Surrogate-model predictions

We ran ML-r2SCAN+rVV10 on Mg (0001) on baddeleyite-structured HfO2 (111) (remark: this method failed a lab check: a work of adhesion's change between two substrates) and found that its work of separation is 0.84 J/m².